# Surrogate-model predictions for possibly hypothetical materials (not simulated directly)

We ran ML-r2SCAN with HSE06 band edges on a hafnium substitutional on lanthanum (Hf(La)) in perovskite lanthanum rhodate (in the growth that favours it most) (remark: further charges may be stable) and found that its formation energy with the Fermi level at midgap is 1.37 eV. When a neutral missing calcium atom (V(Ca)) in orthorhombic Ca3Fe2Sn7 (space group Cmmm, no. 65) (Ca-rich) is calculated with ML-r2SCAN meta-GGA, the defect formation enthalpy ΔH_f is 2.26 eV. We ran ML-r2SCAN+rVV10 with HSE06 band edges on Ir(111) on GaN(11−20) (wurtzite structure) and found that its n-type SBH is 1.53 eV. When tetragonal SrCaH4 (space group P4/nmm, no. 129) is calculated with ML-r2SCAN meta-GGA, the ion-clamped dielectric constant is 3.85. When the PbZr0.25Ti0.75O3–Ba0.5Sr0.5ZrO3 heterointerface, strained to CaZrO3 (001) is calculated with an ML model of a dielectric-dependent hybrid+SOC (remark: this method failed a lab check), the valence band offset (PbZr0.25Ti0.75O3 relative to Ba0.5Sr0.5ZrO3) is 1.40 eV. We ran ML-r2SCAN+rVV10 on CsTaGaH2SCl9 (space group P1) and found that its electron band mass is 7.8 mₑ. We ran ML-r2SCAN meta-GGA on monoclinic Y6Mg2Ag3BiPt6Au12 (space group Pc, no. 7) and found that its estimated band-gap energy is 0.00 eV. We ran ML-r2SCAN+rVV10 on monoclinic LiNaCl4 (space group P2_1, no. 4) and found that its isotopically pure average lattice thermal conductivity at 300 K (r2SCAN, BTE) is 0.77 W/m-K. We ran ML-r2SCAN meta-GGA on the indium–rhodium anti-site defect pair in hexagonal RhIn6Sb2 (space group P-62m, no. 189) (charge: 0) and found that its defect formation energy E_form of a closely spaced antisite pair is 1.39 eV. We ran an ML model of the study of a defect (r2SCAN+rVV10, against HSE06's band edges) on an arsenic substitutional on selenium (As(Se)) in orthorhombic C2N2Se (space group Cmce, no. 64) (remark: further charges may be stable) and found that its E_form (mid-gap Fermi level, growth conditions favoring the defect) is 1.21 eV. We ran ML-HSE06+SOC on the In0.875Ga0.125As–InP0.625Sb0.375 heterointerface, strained to GaSb (110) (remark: this method failed a lab check) and found that its valence band offset (In0.875Ga0.125As relative to InP0.625Sb0.375) is -0.15 eV. We ran ML-r2SCAN meta-GGA on tetragonal Cu4HfS4 (space group I-42m, no. 121) (remark: without LO-TO splitting) and found that its highest optical phonon frequency at Γ is 415 cm^-1. When an aluminum substitutional on zinc (Al(Zn)) in tetragonal Zn2Cd3Se5 (space group I-4m2, no. 119) is calculated with ML-r2SCAN+rVV10 with HSE06 band edges (remark: further charges may be stable), the transition level ε(1+/0) measured from the VBM is 1.75 eV. When a film of Mo2GaC(10-10) on MgV2O6(001) is calculated with ML-r2SCAN+rVV10 with HSE06 band edges (remark: this method failed a lab check), the n-type SBH is 0.56 eV. We ran ML-r2SCAN+rVV10 with HSE06 band edges on orthorhombic CaSnO3(010)/RbSmO2(10-14) (remark: 4f levels left out) and found that its valence band offset (CaSnO3 relative to RbSmO2) is -0.20 eV. We ran ML-HSE06 hybrid DFT on the (130) surface of RbLiNpSe3 (space group Cmcm) (from the bulk band edges) and found that its IP is 5.27 eV. When Sb on Sn's site in CaSnO3 (space group Pnma) is calculated with ML-HSE06 hybrid DFT (remark: further charges may be stable), the transition level ε(1+/0) measured from the VBM is 4.19 eV. We ran ML-r2SCAN+rVV10 on Ru(0001) on B-ended W2B(001) (CuAl2 structure) (remark: this method failed a lab check) and found that its separation work is 5.20 J m-2. We ran ML-r2SCAN meta-GGA on tetragonal LiZnGaGeP2Se2 (space group P-42_1m, no. 113) and found that its isotopically pure average lattice thermal conductivity at 300 K (r2SCAN, BTE) is 17.3 W/m-K. When P6/mmm LaZn5(11-21) on I4/m CsAgO(110) is calculated with ML-r2SCAN+rVV10 with HSE06 band edges (remark: this method failed a lab check), the n-type SBH is 0.23 eV. When a gallium substitutional on phosphorus (Ga(P)) in orthorhombic lithium chromium pyrophosphate (space group Ima2, no. 46) (in the growth that favours it most) is calculated with ML-r2SCAN with HSE06 band edges (remark: further charges may be stable), the formation energy with the Fermi level at midgap is 2.13 eV. When the (010) surface of Mg4SnS6 (space group Cc) (from the bulk band edges) is calculated with ML-HSE06 hybrid DFT, the IP is 7.00 eV. We ran ML-r2SCAN+rVV10 with HSE06 band edges on InP(100)/cubic ZrO2(111) and found that its valence band offset (InP relative to ZrO2) is 3.12 eV. We ran ML-r2SCAN+D3 on glassy As24Ge14S51Si11 (remark: a learned potential made the glass) and found that its estimated band gap (tail states excluded) is 2.02 eV.